compound; functional; remark; E [GPa]
a-Fe–C–H (47 at.% Fe, 17 at.% C and 36 at.% H, mass density 2.160 g cm⁻³); ML-r2SCAN+rVV10; a learned potential made the glass; 179
a-Al–C (26 at.% Al and 74 at.% C, mass density 2.006 g cm⁻³); ML-r2SCAN+rVV10; a learned potential made the glass; 157
a-GeAlGaZnOx (Ge:Al:Ga:Zn = 78:12:5:5); ML-r2SCAN+rVV10; a learned potential made the glass; 53
Ti–Ca–Mo–Si metallic glass (63 at.% Ti, 17 at.% Ca, 4 at.% Mo and 16 at.% Si); ML-r2SCAN; "a learned potential made the glass; the modulus is about 15% above a fully relaxed glass's"; 76
a-TaPbLaOx (Ta:Pb:La = 64:22:14); ML-r2SCAN+rVV10; a learned potential made the glass; 68
a-GaMgSiOx (Ga:Mg:Si = 56:38:6); ML-r2SCAN+rVV10; a learned potential made the glass; 113
amorphous In69Sn20Sb11 oxide; ML-r2SCAN+rVV10; a learned potential made the glass; 111
a-La–Ge–As–Se (10 at.% La, 37 at.% Ge, 9 at.% As and 44 at.% Se); ML-r2SCAN+rVV10; a learned potential made the glass; 33.4
a-Hf-O-N (N/(N+O) = 0.95); ML-r2SCAN+rVV10; a learned potential made the glass; 181
a-GaGeZnOx (Ga:Ge:Zn = 56:25:19); ML-r2SCAN+rVV10; a learned potential made the glass; 95
a-Ti-Al-Si-O-N (cation ratio Ti:Al:Si = 59:23:18, N/(N+O) = 0.1); ML-r2SCAN+rVV10; a learned potential made the glass; 126
amorphous Zr51La21Zn19Cu9; ML-r2SCAN; "a learned potential made the glass; the modulus is about 15% above a fully relaxed glass's"; 50.3